Compound, Symmetry, System, Method, Result
NiBe, Pm-3m, (111) surface, ML-RPBE, adsorption energy of OH by RPBE -0.9 eV
HfTa₆Ag₃O₁₅(112̄6) surface, No. 160, -, ML-RPBE, adsorption energy of H by RPBE -0.6 eV